According to ML-r2SCAN meta-GGA, TaAuGa (space group Amm2, #38) has a theoretical density of 14.8 g/cm3. According to ML-r2SCAN meta-GGA, Ca$_{3}$Zr$_{12}$Pd$_{6}$RuW$_{4}$ (space group Pmm2, #25) has a theoretical density of 8.39 g/cm3. According to ML-r2SCAN meta-GGA, Eu$_{2}$YbNbO$_{6}$ (space group C2/m, #12) has a theoretical density of 8.13 g/cm3. According to ML-HSE06+D3, ordered GaSb$_{0.5}$As$_{0.5}$ (space group I$\bar{4}$2d, #122) has a theoretical density of 5.69 g/cm3.